Machine-learning estimates for materials that may not exist (not calculations)

When Mg3ZrSn6Ge2S15 (Cmc21) is calculated with ML-HSE, the electronic permittivity is 7.93.

We ran ML-r²SCAN on CuAlH4 (P-42c) and found that its electronic permittivity is 5.61.

When BaGa4Te7 (Pmn21) is calculated with ML-HSE06, on the structure from r2SCAN+rVV10, the electronic permittivity in HSE06 is 8.1.

When Pd2GeO4 (I41/acd) is calculated with ML-HSE, the electronic permittivity is 5.04.

When NaB3SeO7 (P21/c) is calculated with ML-HSE, the electronic permittivity is 2.61.

When Ca3Fe3TaSn2O14 (P-1) is calculated with ML-r2SCAN+U and HSE06, the electronic permittivity is 3.85.

When K3RbV4As4O20 (P212121) is calculated with ML-HSE, the electronic permittivity is 2.82.

When CaCN2 (P4/mmm) is calculated with ML-HSEsol, the electronic permittivity is 3.21.

When SrCrNpO6 (P-31c) is calculated with ML-r²SCAN, the electronic permittivity by r2SCAN is 5.25.

We ran ML-r2SCAN+U and HSE06 on Y2CoTiO6 (Pbca) and found that its electronic permittivity is 4.61.

When Ag2NiSiTe4 (I-4) is calculated with ML-r2SCAN and r2SCAN+rVV10, the electronic permittivity is 13.2.

We ran ML-HSE on YMgScSe4 (Imma) and found that its electronic permittivity is 5.89.